A fitted model's guesses for real and hypothetical materials

| Compound | Space group | Case | Method | Remark | Result |
|---|---|---|---|---|---|
| AgScSe$_2$ (10$\bar{1}$2) (P$\bar{3}$m1) on top of Cu$_2$ZnSnS$_4$ (001) (I$\bar{4}$), coincidence cell 2 | - | - | ML-r2SCAN+rVV10 with HSE06 band edges | - | valence-band offset (film minus the substrate) 0.2 eV |
| AgMg (110) deposited on Nb$_2$O$_5$ (111) | - | - | ML-r2SCAN+rVV10 | this method failed a lab check | ideal work of separation (W$_{sep}$) 1.2 J m⁻² |
| monolayer MoSi$_2$N$_4$ contacted by Sn (101) | - | - | ML-r2SCAN+rVV10 with HSE06 band edges | this method failed a lab check | barrier height Φ$_{Bn}$ 0.4 eV |
| amorphous silicon strontium lanthanum oxide (Sr/(Si+Sr+La) = 0.37, La/(Si+Sr+La) = 0.22) | - | - | ML-r2SCAN | a learned potential made the glass | formation energy per atom -3.3 eV/atom |
| Ba12Fe2Ir2Rh3 | P4/mmm | - | ML-r2SCAN | - | bare plasma frequency ω$_{pl}$ 1.6 eV |
| triclinic TiSn$_3$O$_8$ | No. 2 | oxygen vacancy hopping, ion charge: -2, path: the easiest | ML-HSE06 on a learned potential's paths | - | migration energy 1.2 eV |
| trigonal InNiBaO$_4$ | No. 143 | - | ML-r2SCAN+U | - | shear modulus G 45 GPa |
| Ba3MgZn4In8Ga10 | Cmm2 | - | ML-r2SCAN | - | formation energy from the elements -0.3 eV/atom |
| tetragonal Pt$_3$VCa$_2$Si$_4$ | No. 115 | - | ML-r2SCAN | - | resistivity ρ at 300 K 53 micro-ohm cm |
| junction between NaTaO$_3$ and K$_{0.5}$Ag$_{0.5}$TaO$_3$, (001) orientation, at the in-plane lattice constant of KTaO$_3$ | - | - | an ML model of a dielectric-dependent hybrid+SOC | this method failed a lab check | valence-band offset (first layer minus the second layer) -0.3 eV |
| rhombohedral NPd$_3$P$_8$ | No. 148 | - | ML-r2SCAN | - | bulk modulus K 146 GPa |
| CuS$_2$/AlGaN$_2$ (10$\bar{1}$0) | - | - | ML-r2SCAN with HSE06 band edges | this method failed a lab check | barrier height Φ$_{Bn}$ 2.0 eV |
| rhombohedral InNaSeS | No. 160 | - | ML-r2SCAN | - | formation energy from the elements -1.0 eV/atom |
| Er5Si3 on Si(111), with segregated Er | - | - | ML-r2SCAN | - | interface energy per unit area 0.2 J m⁻² |
| amorphous Al$_{0.48}$Hf$_{0.39}$La$_{0.13}$O$_{1.695}$ | - | - | ML-r2SCAN+rVV10 | a learned potential made the glass | Young's modulus (Y) 134 GPa |
| bilayer Hg$_3$BiSe$_4$I | - | - | ML-r2SCAN+rVV10 | this method failed a lab check | interfacial work of separation 0.36 J m⁻² |
| Hg0.25Mg0.75S0.75Te0.25/In0.0625Ga0.9375As on InP(001) | - | - | ML-HSE06+SOC | this method failed a lab check | valence-band offset (first layer minus the second layer) -1.1 eV |
| tetragonal Co$_2$NdMg$_2$ | No. 139 | - | ML-r2SCAN | 4f levels left out | estimated bandgap 0.0 eV |
| V3Sb on AlGaN2(10-10) | - | - | ML-r2SCAN with HSE06 band edges | this method failed a lab check | barrier height Φ$_{Bn}$ 1.6 eV |
| B$_6$P (01$\bar{1}$2) (R$\bar{3}$m) on top of Al$_2$O$_3$ (0001) (R$\bar{3}$c) | - | - | ML-r2SCAN+rVV10 with HSE06 band edges | - | valence-band offset (film minus the substrate) 2.7 eV |
| PtGaTe4 | C2/m | neutral Te vacancy, Te-rich | ML-r2SCAN | - | formation energy E$_f$ 0.9 eV |
| LaAl on amorphous Al2O3 | - | - | ML-r2SCAN | a learned potential made the glass; this method failed a lab check | effective work function 3.4 eV |
| Au2SbAsTe2 | P21/c | - | ML-r2SCAN+rVV10 | - | estimated bandgap 0.1 eV |
| tetragonal ordered Sr$_{0.75}$Ca$_{0.25}$Se | No. 123 | - | ML-r2SCAN+rVV10 | - | m$_h$* 0.8 m_0 |
| amorphous As$_{29}$Te$_{71}$ | - | - | ML-r2SCAN+D3 | a learned potential made the glass | formation energy per atom 0.1 eV/atom |
| junction between InAlP (In content 56.25%) and InAsP (P content 68.75%), (110) orientation, at the in-plane lattice constant of GaAs | - | - | ML-HSE06+SOC | this method failed a lab check | valence-band offset (first layer minus the second layer) -0.7 eV |
| Ni | - | isolated Ca solute atom | ML-r2SCAN | - | heat of solution with respect to the pure elemental solute 1.8 eV |
| amorphous As$_{17}$Ge$_{15}$Sb$_{19}$Se$_{49}$ | - | - | ML-r2SCAN+D3 | a learned potential made the glass | estimated E$_g$ excluding tail states 1.5 eV |
| CaIr5 | P6/mmm | - | ML-r2SCAN | without LO-TO splitting | highest optical phonon frequency at Γ 238 cm^-1 |
| tetragonal Ca$_4$Ge$_4$O$_{11}$ | No. 136 | (100) facet | ML-r2SCAN | - | IP 5.3 eV |
| orthorhombic Hf$_2$GeC | No. 63 | - | ML-r2SCAN | - | bulk modulus K 169 GPa |
| amorphous Al$_{0.52}$Si$_{0.48}$O$_x$N$_y$ (N/(N+O) = 0.36) | - | - | ML-r2SCAN | a learned potential made the glass | estimated E$_g$ including tail states 3.4 eV |